Calculated results with some random noise added

At the approximate HSE06 level, N on O's site next to a vacancy of O in HfO2 [Pca21] (remark: the host may rearrange around N_O–v_O(+7); N_O–v_O(+7) may not be converged; the host may rearrange around N_O(+5); N_O(+5) may not be converged; a level of N_O–v_O may be missing) shows a binding energy of the complex for N(O)^••••• + V(O)^•• → (N(O)–V(O))^••••••• (positive means attraction) of -1.32 eV.